Source of all values: a machine-learned model estimating the named method's output, not calculations or measurements. Some random noise has been added.

Checked the estimated HSE06 total complex binding energy (summed formation energies of the neutral constituents minus that of the neutral cluster) for a vacancy decorated with one In and three As on adjacent substitutional sites in silicon and got 6.9 eV.
Within estimated HSE06, the vacancy-dopant cluster binding energy (amount by which the neutral cluster lies below all its isolated neutral parts) for a dopant-vacancy complex of composition SnMgV in Ge (Fd-3m) comes to about 2.2 eV.
In the estimated HSE06 description of the Ru interstitial bound to a single Sb4V defect in silicon, the interstitial detachment energy (cost of moving the added interstitial far from the cluster, all species neutral) is 1.2 eV.
Estimated trap binding energy (last interstitial only, all species neutral, positive if trapped) for the complex formed when one Al atom in an interstitial position joins a cluster of two Te substituted next to a vacancy in Ge (estimated HSE06): about 3.1 eV.
This section concerns interstitial Au added to a complex of one vacancy and three Sb on adjoining lattice sites in Ge (Fd-3m), whose incremental binding energy (separate cluster and interstitial minus the combined complex, all neutral) in estimated HSE06 is 3.1 eV.
